Estimates, from a fitted model

Columns: ML-estimated high-frequency relative permittivity; ML-estimated atomic volume Ω [Å^3]; ML-estimated bulk modulus K [GPa]; ML-estimated formation enthalpy [eV per atom]; ML-estimated fusion temperature [K]
FeCrO4: 5.8, 12.3, 70, -1.72, 1330
Y₀.₂B₀.₈TiO₃ (P6₃cm): 3.70, 10.1, 166, -3.08, 1801
KSrF₃: 1.92, 18.8, 43.7, -3.69, 1372
Sr3CoNb2O9: 4.56, 12.8, 151, -2.98, 2049
KP0.92Ta0.08N2: 3.55, 14.3, 72, -0.85, 1433
InB₂N₃: 4.97, 9.6, 201, -0.65, 1617
Fe0.95Cu0.05Cr2S4 (Fd-3m): 11.5, 17.8, 86, -0.73, 1626
Cd0.87Zn0.13As2: 11.0, 25, 46.8, -0.10, 905
CrGe₂: 30.7, 14.4, 118, -0.04, 1200
Ca₀.₉Ba₀.₁F₂: 2.08, 14.1, 78, -4.25, 1526
Rb₃Tl₂Cd₂Br₉: 3.52, 35, 15.0, -1.36, 692
Sr₂BiSbO₆: 4.62, 14.6, 130, -2.28, 1770
AlS (aluminum monosulfide) (P6₃/mmc): 5.8, 21, 30.6, -1.24, 1371
CeSnO₃: 4.97, 15.0, 108, -2.88, 1882
Rb₀.₃K₀.₇Cl: 2.21, 33, 17.6, -2.26, 953
TmAlO₃: 3.65, 10.0, 211, -3.77, 2197
BaMgBeSbAs: 9.5, 26, 46.8, -0.78, 1453
Li1.01Cu0.32Ti0.05Mn1.62O4: 5.6, 9.9, 124, -1.99, 1426
Na₂N₄O₇: 2.38, 13.1, 19.4, -0.70, 461
Mn₀.₉₅Co₀.₀₅O: 4.81, 11.1, 148, -1.97, 1928
TlRh₀.₃Sc₀.₇Se₂: 10.8, 25, 47.5, -1.05, 1315
Sm(BS₂)₃: 6.0, 18.2, 55, -1.00, 1191
CeAlNO₂: 5.8, 11.7, 181, -2.96, 2076
BaTl₂SnS₄: 6.3, 28, 25.2, -0.96, 1064